Surrogate-model predictions

Within estimated HSE06, F substituting for As adjacent to the N-on-As substitution in zinc-blende GaAs (F-43m) (remark: shallow levels aren't counted) is found to have a thermodynamic charge transition level (0/-2) from the valence band of 1.31 eV.